## CsGaHP3O10 (Pca21)
ML-r2SCAN results
electronic permittivity by r2SCAN: 2.47

## Hf3Pb2CN (P21/m)
ML-r2SCAN results
resistivity at 300 K: 27.2 μΩ cm

## strontium stannate(1 1 2) surface (I41/a), from the bulk band edges
ML-HSE06 results
ionization potential: 7.57 eV

## Gd3SiO5N(1 1 0) surface (Cmc21)
ML-PBEsol results
ionization potential: 4.30 eV

## C9H12N2O4 (Cmc21), terbium replacing nitrogen
ML-r²SCAN with HSE06 band edges results
remark: further charges may be stable; 4f levels left out
transition level above valence band (+1/0): 1.40 eV

## Y2ScAuS5 (I-42m)
ML-r²SCAN+rVV10 results
mean linear thermal expansion at 300 K: 13.3 ppm/K

## potassium germyl(1 0 0) surface (P21/m)
ML-r2SCAN results
surface energy: 0.12 J/m2

## Fm-3m TbN(100) on Ia-3 Y2O3(110)
ML-r²SCAN+rVV10 with HSE06 band edges results
remark: 4f levels left out
valence offset (film less substrate): 2.82 eV